According to ML-hybrid DFT (HSE06), Nb$_{14}$O$_{40}$TaV (space group No. 8) has an estimated E$_{g}$ (with SOC) of 3.48 eV. According to ML-DFT (r2SCAN), BaPt2Sb2 (space group P21/m) has a real permittivity ε′ at 633 nm of -2.7. According to ML-DFT (r2SCAN), CoMo$_{6}$Se$_{8}$ Chevrel phase has a theoretical density of 7.03 g/cm³. At the ML-DFT (r2SCAN) level, HfN$_{4}$Ta$_{3}$ (space group No. 31) shows a net spin moment of 0.000 μ_B/atom. According to ML-DFT (r2SCAN), GeS$_{8}$Y$_{4}$ (space group No. 62) has a Debye temperature θ$_{D}$ from the average phonon frequency of 397 K. According to ML-DFT (r2SCAN), Na2Au2TiS4 (space group I-42m) has a bulk modulus under hydrostatic loading of 31 GPa. According to ML-hybrid DFT (HSE06), MgMnO$_{10}$Te$_{4}$ (space group No. 133) has an optical birefringence of 0.111. At the ML-DFT (r2SCAN) level, Au$_{4}$InZn$_{5}$ (space group No. 123) shows a stiffness matrix element C$_{12}$ of 104 GPa. According to ML-DFT (r2SCAN), Fe$_{8}$Ga$_{4}$TiW$_{3}$ (space group No. 1) has an imaginary part of the dielectric constant due to interband transitions at 3 eV of 20.2. According to ML-DFT (r2SCAN), GdN$_{3}$Sc$_{2}$ (space group No. 164) has a splitting between the top valence band and the next same-spin band of 0.000 eV. At the ML-DFT (r2SCAN) level, O$_{30}$RbTe$_{5}$Tm$_{6}$U$_{3}$ (space group No. 84) (T = 300 K) shows a thermal diffusivity α (lattice only) of 1.15 mm²/s. At the ML-DFT (r2SCAN) level, AsGeLaO$_{6}$ (space group No. 188) shows a stiffness matrix element C$_{13}$ of 101 GPa. At the ML-DFT (r2SCAN) level, Au$_{7}$Pd$_{6}$Sc$_{2}$V$_{2}$ (space group No. 12) shows a net spin moment of 0.000 μ_B/atom. At the ML-DFT (r2SCAN) level, Ba$_{2}$CrO$_{6}$Sn$_{3}$ (space group No. 123) shows a minimum plasma energy ħω_p of 0.59 eV. According to ML-DFT (r2SCAN), As$_{8}$Hf$_{3}$Ru$_{8}$Sc$_{3}$ (space group No. 13) has a density of states at the Fermi level of 0.378 per eV per atom. At the ML-DFT (r2SCAN) level, Co$_{12}$Ir$_{4}$LaSi$_{6}$Y$_{3}$Zn$_{2}$ (space group No. 58) shows an E of 228 GPa. At the ML-r²SCAN+U+rVV10 level, Br$_{6}$CrNaRb$_{2}$ (space group No. 225) shows a density of states effective mass of holes of 4.8 mₑ. According to ML-DFT (r2SCAN), CaGe$_{4}$O$_{9}$ (space group No. 150) has an effective mass of the electron polaron of 0.62 mₑ. According to ML-r²SCAN+rVV10 with HSE06 band edges, the $\mathrm{Sr_{i}}$ defect in SrTe$_{2}$Zn (space group No. 122) (in the growth environment that most promotes this defect) (remark: further charges may be stable) has a formation energy at the VBM for charge state +2 of 0.24 eV. According to ML-r²SCAN+rVV10, CaTm2Se4 (space group I-42d) has an electron effective mass m$_{e}$* along the c direction of 0.62 mₑ. At the ML-r²SCAN+rVV10 level, Au$_{2}$RaSe$_{4}$V (space group No. 23) shows a transverse speed of sound of 1.067 km s⁻¹. At the ML-DFT (r2SCAN) level, Co(BrO3)2 (space group P21) shows a specific heat capacity at constant volume c$_{V}$ (T = 298 K) of 0.542 J g⁻¹ K⁻¹. At the ML-DFT (r2SCAN) level, GeS$_{4}$Tl$_{2}$Zn (space group No. 15) (T = 300 K) shows a frequency below which phonons contribute 90% of κ$_{L}$ of 176 cm^-1. At the ML-r²SCAN+rVV10 level, La$_{3}$PtTe$_{2}$ (space group No. 71) shows an estimated E$_{g}$ (with SOC) of 0.00 eV. At the ML-r²SCAN+rVV10 level, Ir$_{6}$La$_{16}$Pt$_{8}$Sc$_{2}$Te$_{9}$ (space group No. 8) shows a SOC-corrected formation energy of -1.32 eV/atom. According to ML-DFT (r2SCAN), CaNiSb (space group No. 62) has a product of resistivity and electron mean free path along the least favourable axis of 28.2 ×10⁻¹⁶ Ω m². According to ML-DFT (r2SCAN), AlB$_{5}$Pt$_{2}$Rh$_{4}$Tm (space group No. 86) has a reflectance at a wavelength of 550 nm of 47.5 %. According to ML-DFT (r2SCAN), Al$_{5}$LaNb$_{2}$ (space group No. 139) has a stiffness matrix element C$_{33}$ of 168 GPa. At the ML-r²SCAN+rVV10 level, Pm-3n Nb3Au(100) on I4/mmm NbPd3(112) shows a minimum distance across the interface d$_{min}$ of 2.61 Å. At the ML-DFT (r2SCAN) level, ClHg$_{4}$In (space group No. 2) shows a binding energy per atom relative to free atoms (SOC included) of 1.68 eV/atom. At the ML-r²SCAN+rVV10 level, Cu2YSiTe3S (space group Cm) (at 300 K) shows a tunnelling contribution as a percentage of thermal conductivity of 6.2. At the ML-r²SCAN shifted to the HSE06 gap with spin–orbit coupling level, Li2BiAsSe4 (space group P2/m) shows an ideal solar cell efficiency for a 0.5 μm thick absorber with direct absorption only of 17.8 %.